Machine-learning estimates, not calculations

crystal; space group; case; functional; remark; result
3C-SiC; -; substitutional Ge on the Si site and a single H interstitial side by side; ML-estimated HSE06; shallow levels aren't counted; transition level above valence band (+1/-1) 1.85 eV
HfO2; Pca21; 1NN complex of one Sc atom in place of a host Hf atom with interstitial Mn; surrogate HSE06; shallow levels aren't counted; -3/-4 level, VBM-referenced 5.85 eV
silicon; -; Li interstitial paired with a N interstitial; ML-predicted HSE06; -; binding energy (positive if they attract) (Fermi level at the valence band's top) 0.19 eV